FeHC5O4 [C2/m, #12] by ML-r2SCAN+U (remark: without LO-TO splitting) => highest zone-center phonon frequency 3228 cm⁻¹
Rh4LaAg [P-1, #2] by ML-r²SCAN (remark: without LO-TO splitting) => highest zone-center phonon frequency 253 cm⁻¹
RaY2O4 [P2/m, #10] by ML-HSE (remark: without LO-TO splitting) => highest zone-center phonon frequency 566 cm⁻¹
Ba2CuTeSeF2 [Immm, #71] by ML-r²SCAN (remark: without LO-TO splitting) => highest zone-center phonon frequency 281 cm⁻¹
MnZrSb2O6 [P-3m1, #164] by ML-r2SCANh (remark: without LO-TO splitting) => highest zone-center phonon frequency 750 cm⁻¹
RbNaSm2O4 [P63/mmc, #194] by ML-r²SCAN (remark: without LO-TO splitting) => highest zone-center phonon frequency 545 cm⁻¹
Na3InCl6 [P21/c, #14] by ML-r²SCAN (remark: without LO-TO splitting) => highest zone-center phonon frequency 290 cm⁻¹
C8H18I4Si2 [P-1, #2] by ML-r2SCAN+rVV10 (remark: without LO-TO splitting) => highest zone-center phonon frequency 3078 cm⁻¹
Ga3Fe3Mo10 [P63/mcm, #193] by ML-r²SCAN (remark: without LO-TO splitting) => highest zone-center phonon frequency 319 cm⁻¹
La3BeCrTe7 [P63] by ML-r²SCAN (remark: without LO-TO splitting) => highest zone-center phonon frequency 410 cm⁻¹
O2SbS10 [Amm2, #38] by ML-r2SCAN+rVV10 (remark: without LO-TO splitting) => highest zone-center phonon frequency 917 cm⁻¹
SrB2S4 [Cccm, #66] by ML-r2SCAN+rVV10 (remark: without LO-TO splitting) => highest zone-center phonon frequency 782 cm⁻¹
Co13NiPd2 [P4132] by ML-r²SCAN (remark: without LO-TO splitting) => highest zone-center phonon frequency 311 cm⁻¹
SrGa2B2O7 [Cmcm, #63] by ML-r²SCAN (remark: without LO-TO splitting) => highest zone-center phonon frequency 1358 cm⁻¹
CaPd2AsP [I4mm, #107] by ML-r²SCAN (remark: without LO-TO splitting) => highest zone-center phonon frequency 366 cm⁻¹
GaAl3N4 [P-43m, #215] by ML-r²SCAN (remark: without LO-TO splitting) => highest zone-center phonon frequency 740 cm⁻¹
monoclinic Cd3TeO6 by ML-HSE (remark: without LO-TO splitting) => highest zone-center phonon frequency 723 cm⁻¹
SrB2O3F2 [P31m, #157] by ML-r2SCAN+rVV10 (remark: without LO-TO splitting) => highest zone-center phonon frequency 1237 cm⁻¹
RbTlSn2Br3Cl3 [R3] by ML-r2SCAN+rVV10 (remark: without LO-TO splitting) => highest zone-center phonon frequency 222 cm⁻¹
Hg5Ge3O11 [P-1] by ML-r²SCAN (remark: without LO-TO splitting) => highest zone-center phonon frequency 837 cm⁻¹
C2H6O2S [Cmcm, #63] by ML-r²SCAN (remark: without LO-TO splitting) => highest zone-center phonon frequency 3317 cm⁻¹
HgCl2 [Pa-3, #205] by ML-PBE0 (remark: without LO-TO splitting) => highest zone-center phonon frequency 253 cm⁻¹
Tb3Er3VZnInMo [P-1, #2] by ML-r2SCAN+U (remark: without LO-TO splitting) => highest zone-center phonon frequency 220 cm⁻¹
SP2F5 [Immm, #71] by ML-r2SCAN+U+rVV10 (remark: without LO-TO splitting) => highest zone-center phonon frequency 901 cm⁻¹